These calculated values have been blurred a little, so none is exact

## GaN, complex formed by Cd at the Ga position and a Be interstitial (Cd_Ga–Be_i)
approximate hybrid DFT (HSE06) results
binding energy (E_F at midgap, > 0 is attractive): 1.1 eV